Approximate values: calculated results with some random noise added.

For MgAu on 4H-SiC(0001) (remark: this method failed its lab check), the hole barrier height expected from approximate r2SCAN with HSE06 band edges is about 2.32 eV.
The migration energy in the (0 0 1) plane obtained with approximate DFT (r2SCAN) for Ga migration by the interstitial mechanism in YOF (R-3m, rhombohedral, charge +1) is about 1.5 eV.
In this work, the upper bound to the energy barrier for migration in three dimensions for cobalt hopping between interstitial positions in Al2O3 (aluminum oxide) (R-3c, No. 167, corundum, 3+ charge state) (remark: At the highest saddle the closed shell isn't the lowest electronic state; If the spin changes on the way, to 4 unpaired electrons, the barrier in r2SCAN in the smaller cell could be as low as 4.15 eV; If the spin changes on the way, to 2 unpaired electrons, the barrier in r2SCAN could be as low as 3.87 eV; If the spin changes on the way, to 2 unpaired electrons, the barrier in HSE06 could be as low as 3.60 eV) at the approximate DFT (r2SCAN) level is about 5.80 eV.
What does approximate DFT (r2SCAN) give for the E_rel (lowest found at r = 4.7 Å, q = +2, zero at the nearest pair) of a sulfur atom occupying an arsenic lattice site complexed with a silicon atom occupying a gallium lattice site (SAs–SiGa) in ZB GaAs? about -0.34 eV.
Evaluating the valence band offset of GaAs with respect to In0.5Ga0.5As0.125P0.875 for GaAs/In0.5Ga0.5As0.125P0.875 on GaAs(001) with approximate HSE06 + spin-orbit coupling gives 0.6 eV.
At the approximate r2SCAN+rVV10 with HSE06 band edges level, the valence band offset of Mo0.5W0.5Te2 with respect to WTeS for monolayer WTeS stacked on monolayer Mo0.5W0.5Te2 (remark: this method failed a lab check: barrier for holes) is 1.12 eV.
Checked the approximate DFT (r2SCAN) unrelaxed work of separation for crystalline V3YN4 on amorphous ZrO2 (remark: a learned potential made the glass) and got about 2.32 J/m^2.
The table lists the approximate r2SCAN+rVV10 with HSE06 band edges hole barrier height for monolayer α-In2Se3 (tetrahedral In down) on TiSe2 (remark: this method failed a lab check: a barrier's change between two contacts, against spectra) as about -0.04 eV.
Approximate r2SCAN+rVV10 predicts the interfacial work of separation for Mg4Nb2O9(0001) grown on AlN(10-10) to be about 1.71 J/m^2.
For Bi substituting for As or P at the In0.5Ga0.5P/GaAs(001) interface (0.78·10¹⁴ at./cm²), the shift in band alignment of In0.5Ga0.5P with respect to GaAs at the approximate DFT (r2SCAN) level of theory is 0.01 eV.
Method: approximate HSE06 + spin-orbit coupling; property: conduction band offset of Mg0.3125Zn0.6875O with respect to ZnO; structure: ZnO/Mg0.3125Zn0.6875O on ZnO(0001); value: 0.6 eV.
